Learned estimates of DFT results for materials that may not exist

According to ML-r2SCAN with HSE06 band edges, Sc vacancy in ScNbO4 (C2/c) (in the growth that favours it most) (remark: further charges may be stable) has a formation energy with Fermi level at valence band top (charge +2) of 2.82 eV.
According to ML-r2SCAN with HSE06 band edges, Oᵢ in BaBi₆O₄(PO₄)₄ (No. 2) (in the growth that favours it most) (remark: further charges may be stable) has a formation energy with Fermi level at valence band top (charge +2) of 0.88 eV.
According to ML-r2SCAN+rVV10 with HSE06 band edges, V(Ti) in Tl₂TiO₃ (thallium titanium oxide) (No. 2) (in the growth that favours it most) (remark: further charges may be stable) has a formation energy with Fermi level at valence band top (charge +2) of 2.53 eV.
At the ML-r2SCAN with HSE06 band edges level, V(Cu) in CuNb₂O₆ (copper niobium oxide) (No. 14) (in the growth that favours it most) (remark: further charges may be stable) shows a formation energy with Fermi level at valence band top (charge +2) of 0.43 eV.
At the ML-r2SCAN with HSE06 band edges level, Eu(Zn) in ZnBe₃Se₄ (zinc beryllium selenide) (No. 215) (in the growth that favours it most) (remark: further charges may be stable) shows a formation energy with Fermi level at valence band top (charge +2) of 2.32 eV.
At the ML-r2SCAN+rVV10 with HSE06 band edges level, Teᵢ in Mg₄Te₃S (No. 215) (in the growth that favours it most) (remark: further charges may be stable) shows a formation energy with Fermi level at valence band top (charge +2) of 0.69 eV.
According to ML-r2SCAN with HSE06 band edges, V(O) in LaTaO₄ (lanthanum tantalum oxide) (No. 15) (in the growth that favours it most) (remark: further charges may be stable) has a formation energy with Fermi level at valence band top (charge +2) of -6.01 eV.
According to ML-r2SCAN with HSE06 band edges, Eu on Mg's site in BaMg5P4 (P-3m1) (in the growth that favours it most) (remark: further charges may be stable) has a formation energy with Fermi level at valence band top (charge +2) of 0.73 eV.
At the ML-r2SCAN with HSE06 band edges level, N(O) in V₂O₅ (vanadium oxide) (No. 9) (in the growth that favours it most) (remark: further charges may be stable) shows a formation energy with Fermi level at valence band top (charge +2) of 0.43 eV.
According to ML-r2SCAN with HSE06 band edges, Mg(La) in La₆MoO₁₂ (lanthanum molybdenum oxide) (No. 148) (in the growth that favours it most) (remark: further charges may be stable) has a formation energy with Fermi level at valence band top (charge +2) of -0.01 eV.
According to ML-r2SCAN with HSE06 band edges, Zn vacancy in CaZn3Se4 (P-43m) (in the growth that favours it most) (remark: further charges may be stable) has a formation energy with Fermi level at valence band top (charge +2) of 0.99 eV.
At the ML-r2SCAN+rVV10 with HSE06 band edges level, Te on I's site in ScOI (Pmmn) (in the growth that favours it most) (remark: further charges may be stable) shows a formation energy with Fermi level at valence band top (charge +2) of 0.07 eV.
At the ML-r2SCAN+rVV10 with HSE06 band edges level, Teᵢ in MgZn₇Te₈ (magnesium zinc telluride) (No. 216) (in the growth that favours it most) (remark: further charges may be stable) shows a formation energy with Fermi level at valence band top (charge +2) of 1.99 eV.
At the ML-r2SCAN+rVV10 with HSE06 band edges level, Fe on Al's site in AlAsSe3 (Cmc21) (in the growth that favours it most) (remark: further charges may be stable) shows a formation energy with Fermi level at valence band top (charge +2) of 0.76 eV.
According to ML-r2SCAN with HSE06 band edges, C(O) in BaSr₂GaO₄F (No. 140) (in the growth that favours it most) (remark: further charges may be stable) has a formation energy with Fermi level at valence band top (charge +2) of -1.04 eV.
According to ML-r2SCAN with HSE06 band edges, Na(Ba) in BaV₅O₁₁ (barium vanadium oxide) (No. 14) (in the growth that favours it most) (remark: further charges may be stable) has a formation energy with Fermi level at valence band top (charge +2) of 0.22 eV.